{"formula": "Sm2O2Te (101) [I4/mmm]/ZrMo2O8 (20-1) [C2/c]", "xc": "ML-r2SCAN+rVV10 with HSE06 band edges", "remark": "4f levels left out", "barrier height for holes going from Sm2O2Te to ZrMo2O8 [eV]": 3.7}
{"formula": "CuInS2 (101) [I-42d]/SiC (111)B [F-43m]", "xc": "ML-r2SCAN+rVV10 with HSE06 band edges", "barrier height for holes going from CuInS2 to SiC [eV]": 0.6}
{"formula": "MgO2H2 (0001) [P-3m1]/SrS2 (112) [I4/mcm]", "xc": "ML-r2SCAN+rVV10 with HSE06 band edges", "barrier height for holes going from MgO2H2 to SrS2 [eV]": -3.4}
{"formula": "I-42d MgGeAs2(100) on P-3m1 La2O3(0001)", "xc": "ML-r2SCAN+rVV10 with HSE06 band edges", "barrier height for holes going from MgGeAs2 to La2O3 [eV]": 2.6}
{"formula": "In2O3 (100) [Ia-3]/HfO2 (001) [Pbca]", "xc": "ML-r2SCAN+rVV10 with HSE06 band edges", "barrier height for holes going from In2O3 to HfO2 [eV]": 0.9}
{"formula": "CaSnO3 (001) [Pnma]/Na3P (0001) [P6_3/mmc], lattice match 3", "xc": "ML-r2SCAN+rVV10 with HSE06 band edges", "barrier height for holes going from CaSnO3 to Na3P [eV]": -3.1}
{"formula": "P4/nmm LaCuOSe(100) on I-42d ZnSiAs2(110)", "xc": "ML-r2SCAN+rVV10 with HSE06 band edges", "barrier height for holes going from LaCuOSe to ZnSiAs2 [eV]": -0.1}
{"formula": "ZrSe3 (001) [P2_1/m]/GeSe (100) [Pnma]", "xc": "ML-r2SCAN+rVV10 with HSE06 band edges", "barrier height for holes going from ZrSe3 to GeSe [eV]": -0.6}
{"formula": "P63/mmc BaNiO3(11-20) on Fm-3m AgCl(100)", "xc": "ML-r2SCAN+rVV10 with HSE06 band edges", "barrier height for holes going from BaNiO3 to AgCl [eV]": -1.3}
{"formula": "TlAgTe (001) [Pnma]/Be2C (111) [Fm-3m]", "xc": "ML-r2SCAN+rVV10 with HSE06 band edges", "barrier height for holes going from TlAgTe to Be2C [eV]": -0.3}
{"formula": "ZnF2 (101) [P4_2/mnm]/TlCl (110) [Pm-3m]", "xc": "ML-r2SCAN+rVV10 with HSE06 band edges", "barrier height for holes going from ZnF2 to TlCl [eV]": -2.9}
{"formula": "Ar (110) [Fm-3m]/La4Ti3O12 (0001) [R-3]", "xc": "ML-r2SCAN+rVV10 with HSE06 band edges", "barrier height for holes going from Ar to La4Ti3O12 [eV]": -5.0}
{"formula": "MgAl2O4 (110) [Fd-3m]/ZrSiO4 (100) [I4_1/amd], lattice match 2", "xc": "ML-r2SCAN+rVV10 with HSE06 band edges", "barrier height for holes going from MgAl2O4 to ZrSiO4 [eV]": 0.5}
{"formula": "Ba3P4 (010) [Fdd2]/SrGd2O4 (100) [Pnma]", "xc": "ML-r2SCAN+rVV10 with HSE06 band edges", "remark": "4f levels left out", "barrier height for holes going from Ba3P4 to SrGd2O4 [eV]": 2.5}
{"formula": "GaSb (110) [F-43m]/Ba3Nb2O8 (0001) [R-3m]", "xc": "ML-r2SCAN+rVV10 with HSE06 band edges", "barrier height for holes going from GaSb to Ba3Nb2O8 [eV]": 1.5}
{"formula": "Pna21 CdP2(100) on I4/mmm Ca4As2O(001)", "xc": "ML-r2SCAN+rVV10 with HSE06 band edges", "barrier height for holes going from CdP2 to Ca4As2O [eV]": -0.2}
{"formula": "SmSI (0001) [R-3m]/GaAs (110) [F-43m], lattice match 3", "xc": "ML-r2SCAN+rVV10 with HSE06 band edges", "remark": "4f levels left out", "barrier height for holes going from SmSI to GaAs [eV]": -1.5}
{"formula": "Cu2HgSiTe4 (001) [I-42m]/Ga2O3 (0001) [R-3c]", "xc": "ML-r2SCAN+rVV10 with HSE06 band edges", "barrier height for holes going from Cu2HgSiTe4 to Ga2O3 [eV]": 2.5}
{"formula": "PrScO3 (100) [Pnma]/Si (110) [Fd-3m], lattice match 3", "xc": "ML-r2SCAN+rVV10 with HSE06 band edges", "remark": "4f levels left out", "barrier height for holes going from PrScO3 to Si [eV]": -3.6}
{"formula": "V2MoO8 (010) [Cmm2]/C (111) [Fd-3m]", "xc": "ML-r2SCAN+rVV10 with HSE06 band edges", "barrier height for holes going from V2MoO8 to C [eV]": 0.0}
{"formula": "MgCl2 (0001) [P-3m1]/SiO2 (001) [I-42d]", "xc": "ML-r2SCAN+rVV10 with HSE06 band edges", "barrier height for holes going from MgCl2 to SiO2 [eV]": 1.1}
{"formula": "HoNiSb (110) [F-43m]/BaSrTi2O6 (100) [I4mm] [perovskite (110)]", "xc": "ML-r2SCAN+rVV10 with HSE06 band edges", "remark": "4f levels left out", "barrier height for holes going from HoNiSb to BaSrTi2O6 [eV]": 3.2}
{"formula": "Pmn21 Cu2ZnSiS4(010) on F-43m ZnS(110)", "xc": "ML-r2SCAN+rVV10 with HSE06 band edges", "barrier height for holes going from Cu2ZnSiS4 to ZnS [eV]": 0.9}
{"formula": "F-43m InAs(111)A on Fm-3m HfO2(111)", "xc": "ML-r2SCAN+rVV10 with HSE06 band edges", "barrier height for holes going from InAs to HfO2 [eV]": 3.7}
{"formula": "ZnGa2Te4 (100) [I-4]/GeTe (110) [Fm-3m], lattice match 3", "xc": "ML-r2SCAN+rVV10 with HSE06 band edges", "barrier height for holes going from ZnGa2Te4 to GeTe [eV]": -0.9}
{"formula": "SrF2 (111) [Fm-3m]/CdGeAs2 (101) [I-42d]", "xc": "ML-r2SCAN+rVV10 with HSE06 band edges", "barrier height for holes going from SrF2 to CdGeAs2 [eV]": -5.1}
{"formula": "Sr2Sn (100) [Pnma]/CaAl4O7 (110) [C2/c]", "xc": "ML-r2SCAN+rVV10 with HSE06 band edges", "barrier height for holes going from Sr2Sn to CaAl4O7 [eV]": 4.7}
{"formula": "Nd2O2Te (103) [I4/mmm]/ZnSe (110) [F-43m]", "xc": "ML-r2SCAN+rVV10 with HSE06 band edges", "remark": "4f levels left out", "barrier height for holes going from Nd2O2Te to ZnSe [eV]": 0.7}
{"formula": "Na2Se (111) [Fm-3m]/InGa3N4 (010) [Cm] [wurtzite (11-20)]", "xc": "ML-r2SCAN+rVV10 with HSE06 band edges", "barrier height for holes going from Na2Se to InGa3N4 [eV]": -0.3}
{"formula": "K2Te (111) [Fm-3m]/Na2Te (111) [Fm-3m]", "xc": "ML-r2SCAN+rVV10 with HSE06 band edges", "barrier height for holes going from K2Te to Na2Te [eV]": 0.1}
{"formula": "Pnma Sr2Ge(100) on Pnma MoO3(100), fit 2", "xc": "ML-r2SCAN+rVV10 with HSE06 band edges", "barrier height for holes going from Sr2Ge to MoO3 [eV]": 2.8}
{"formula": "BaTiO3 (110) [P4mm]/SnO (001) [P4/nmm]", "xc": "ML-r2SCAN+rVV10 with HSE06 band edges", "barrier height for holes going from BaTiO3 to SnO [eV]": -2.8}